Estimated by a model fitted to DFT

4H-SiC (P63mc), N on C's site next to interstitial Cl by ML-predicted HSE06 => energy gain upon N_C(+1) + Cl_i(-1) → N_C–Cl_i(0) 1.16 eV
monoclinic HfO2, P on the O sublattice directly beside a single Si atom replacing Hf by ML-estimated HSE06 => energy released by the reaction P_O(+3) + Si_Hf(0) → P_O–Si_Hf(+3) 3.17 eV